Machine-learning estimates, not calculations

4H-SiC (space group P63mc), Au on C's site next to Ga on Si's site by ML-estimated HSE06 => binding energy (positive if they attract) (Au_C(+1) + Ga_Si(-1) → Au_C–Ga_Si(0)) 1.18 eV
HfZrO4 (space group Pc), C on O's site next to P on Hf's site, an ordered alloy by ML-predicted HSE06 => binding energy (positive if they attract) (Fermi level at the conduction band's bottom) 0.04 eV
germanium, substitutional Te dopant neighboring a substitutional Mg dopant by surrogate HSE06 => binding energy (positive if they attract) (between neutral defects) 3.03 eV
ZrSiO4 (space group I41/amd), B on Si's site next to La on Si's site by surrogate HSE06 => binding energy (positive if they attract) (B_Si(0) + La_Si(+1) → B_Si–La_Si(+1)) 1.63 eV
h-boron nitride (space group P6$_3$/mmc), Na at an interstitial site neighboring B on the N site by surrogate HSE06 => binding energy (positive if they attract) (between neutral defects) 3.45 eV
theta-Al2O3 (space group C2/m), Cl on O's site next to W on Al's site by estimated HSE06 => binding energy (positive if they attract) (Cl_O(+1) + W_Al(+3) → Cl_O–W_Al(+4)) -1.31 eV
monoclinic ZrO2 (space group P21/c), Si on Zr's site next to interstitial N by ML-HSE06 => binding energy (positive if they attract) (Si_Zr(+1) + N_i(+3) + h⁺ → Si_Zr–N_i(+5)) 2.29 eV
beta-gallium oxide (space group C2/m), N at an interstitial site neighboring Zn replacing Ga by surrogate HSE06 => binding energy (positive if they attract) (between neutral defects) 2.15 eV
bixbyite indium oxide, Na at an interstitial site neighboring S replacing O by ML-predicted HSE06 => binding energy (positive if they attract) (S_O(0) + Na_i(+1) → S_O–Na_i(+1)) 0.06 eV
HfO2 (space group Pca21), Zr on Hf's site next to interstitial Hf by ML-HSE06 => binding energy (positive if they attract) (Zr_Hf(0) + Hf_i(+2) → Zr_Hf–Hf_i(+2)) 0.17 eV
IGZO (space group P2/m), Co at an interstitial site neighboring a vacancy on the O sublattice, chemically ordered alloy by ML-estimated HSE06 => binding energy (positive if they attract) (v_O(+1) + Co_i(+1) → v_O–Co_i(+2)) 0.38 eV
gallium nitride, Na replacing Ga neighboring Ba replacing Ga by ML-predicted HSE06 => binding energy (positive if they attract) (between neutral defects) 1.4 eV
rutile SnO2 (space group P42/mnm), Cd on Sn's site next to Fe on Sn's site by ML-predicted HSE06 => binding energy (positive if they attract) (Cd_Sn(0) + Fe_Sn(+1) → Cd_Sn–Fe_Sn(+1)) 0.83 eV
zircon-type hafnium silicate, Cl at an interstitial site neighboring La replacing Hf by ML-predicted HSE06 => binding energy (positive if they attract) (La_Hf(0) + Cl_i(+2) → La_Hf–Cl_i(+2)) 0.87 eV
2H-WSe2 (space group P63/mmc), Li on W's site next to N on Se's site by ML-HSE06 => binding energy (positive if they attract) (Fermi level at the conduction band's bottom) -0.89 eV
silicon, substitutional N dopant neighboring a substitutional Ag dopant by surrogate HSE06 => binding energy (positive if they attract) (Ag_Si(0) + N_Si(0) → Ag_Si–N_Si(0)) 1.88 eV